1L PtSe2 supported on Zr(10-10) by ML-r2SCAN+rVV10 → energy per unit area to separate the interface into unrelaxed slabs 4.72 J/m²
1L MoSe2 supported on Ir(110) by ML-r2SCAN+rVV10 → energy per unit area to separate the interface into unrelaxed slabs 1.62 J/m²
1L PdS2 supported on ZrTe2 by ML-r2SCAN+rVV10 → energy per unit area to separate the interface into unrelaxed slabs 0.26 J/m²
1L PbI2 supported on Cu3Au(111) by ML-r2SCAN+rVV10 → energy per unit area to separate the interface into unrelaxed slabs 0.39 J/m²
1L WSSe (S side down) supported on Cu(111) by ML-r2SCAN+rVV10 → energy per unit area to separate the interface into unrelaxed slabs 0.84 J/m²
1L WSSe (S side down) supported on ZrSiS by ML-r2SCAN+rVV10 → energy per unit area to separate the interface into unrelaxed slabs 0.30 J/m²
monolayer WSe2 on TiN(100) by ML-r2SCAN+rVV10 → energy per unit area to separate the interface into unrelaxed slabs 0.64 J/m²
1L PtS2 supported on Ca2N by ML-r2SCAN+rVV10 → energy per unit area to separate the interface into unrelaxed slabs 2.19 J/m²
1L PtSe2 supported on Re(0001) by ML-r2SCAN+rVV10 → energy per unit area to separate the interface into unrelaxed slabs 1.74 J/m²
1L MoSSe (Se side down) supported on TiSe2 by ML-r2SCAN+rVV10 → energy per unit area to separate the interface into unrelaxed slabs 0.28 J/m²
1L HfS2 supported on Ti3C2Cl2 by ML-r2SCAN+rVV10 → energy per unit area to separate the interface into unrelaxed slabs 0.24 J/m²
monolayer Sb2Te3 on Cd(10-10) by ML-r2SCAN+rVV10 → energy per unit area to separate the interface into unrelaxed slabs 0.45 J/m²
1L MoS2 supported on Pt(111) by ML-r2SCAN+rVV10 → energy per unit area to separate the interface into unrelaxed slabs 1.22 J/m²
monolayer ZrS3 on Ag(100) by ML-r2SCAN+rVV10 → energy per unit area to separate the interface into unrelaxed slabs 0.77 J/m²
1L Bi2Se3 supported on Nb2CS2 by ML-r2SCAN+rVV10 → energy per unit area to separate the interface into unrelaxed slabs 0.27 J/m²
1L MoTe2 supported on MoSi2(110) by ML-r2SCAN+rVV10 → energy per unit area to separate the interface into unrelaxed slabs 0.92 J/m²
1L MoSSe (Se side down) supported on Al(111) by ML-r2SCAN+rVV10 → energy per unit area to separate the interface into unrelaxed slabs 0.41 J/m²
1L Sb2Te3 supported on ZrSiTe by ML-r2SCAN+rVV10 → energy per unit area to separate the interface into unrelaxed slabs 0.28 J/m²
monolayer PdSe2 on PdBi2 by ML-r2SCAN+rVV10 → energy per unit area to separate the interface into unrelaxed slabs 0.44 J/m²
1L SnS2 supported on WSi2(110) by ML-r2SCAN+rVV10 → energy per unit area to separate the interface into unrelaxed slabs 3.17 J/m²
monolayer WSi2N4 on Au(100) by ML-r2SCAN+rVV10 → energy per unit area to separate the interface into unrelaxed slabs 0.50 J/m²
1L TiS3 supported on IrO2(110) by ML-r2SCAN+rVV10 → energy per unit area to separate the interface into unrelaxed slabs 1.40 J/m²
monolayer WSe2 on Ni(100) by ML-r2SCAN+rVV10 → energy per unit area to separate the interface into unrelaxed slabs 1.25 J/m²
1L MoSSe (Se side down) supported on Sc(10-10) by ML-r2SCAN+rVV10 → energy per unit area to separate the interface into unrelaxed slabs 2.56 J/m²
monolayer GaS on Ta(110) by ML-r2SCAN+rVV10 → energy per unit area to separate the interface into unrelaxed slabs 4.96 J/m²
monolayer MoSi2N4 on Ga(010) by ML-r2SCAN+rVV10 → energy per unit area to separate the interface into unrelaxed slabs 0.25 J/m²
1L BiOBr supported on NbC(100) by ML-r2SCAN+rVV10 → energy per unit area to separate the interface into unrelaxed slabs 0.45 J/m²
1L WS2 supported on Sb(0001) by ML-r2SCAN+rVV10 → energy per unit area to separate the interface into unrelaxed slabs 0.25 J/m²
monolayer ZrS3 on Pd(111) by ML-r2SCAN+rVV10 → energy per unit area to separate the interface into unrelaxed slabs 1.81 J/m²
1L α-In2Se3 (tetrahedral In down) supported on RhTe2 by ML-r2SCAN+rVV10 → energy per unit area to separate the interface into unrelaxed slabs 0.28 J/m²
1L WSe2 supported on Pt(100) by ML-r2SCAN+rVV10 → energy per unit area to separate the interface into unrelaxed slabs 1.27 J/m²
1L ZrNCl supported on AuIn2(111) by ML-r2SCAN+rVV10 → energy per unit area to separate the interface into unrelaxed slabs 0.29 J/m²